Properties predicted by machine learning for materials that may not exist (not first-principles results).

CsK3Ta2F14 in No. 14, T = 300 K / ML-DFT-r2SCAN / tunnelling percent of conductivity: 53
NaGePaO5 in No. 14, T = 300 K / ML-DFT-r2SCAN / tunnelling percent of conductivity: 22
Cs2Rb3PuO6 in No. 1, T = 300 K / ML-r²SCAN+U / tunnelling percent of conductivity: 24
PrDyS2O in I-4, at 300 K / ML-DFT-r2SCAN / tunnelling percent of conductivity: 7
Tl2CdSnS4 in No. 121, T = 300 K / ML-r²SCAN+rVV10 / tunnelling percent of conductivity: 20
NaBaGaS3 in No. 62, T = 300 K / ML-DFT-r2SCAN / tunnelling percent of conductivity: 20
YC(AsO4)2 in P21/m, at 300 K / ML-r²SCAN+U / tunnelling percent of conductivity: 16
Dy3CuSiS7 in P63, at 300 K / ML-DFT-r2SCAN / tunnelling percent of conductivity: 9